Surrogate-model predictions

crystal & theory & W_sep [J/m2] \\
\hline
hexagonal MoC(10-10) on a face-centered cubic Au(111) substrate & surrogate r2SCAN+rVV10 & 2.5 \\